Predictions of a model fitted to DFT (not simulated directly).

| formula | space group | system | functional | remark | result |
|---|---|---|---|---|---|
| ZnCO3 | R-3 | interstitial H | an ML model of the study of a defect (r2SCAN, against HSE06's band edges) | further charges may be stable | defect's formation energy in mid-gap, under the growth that favours it 1.69 eV |
| BiLi₄S₃ | #194 | - | ML-r²SCAN | - | shear modulus 19.9 GPa |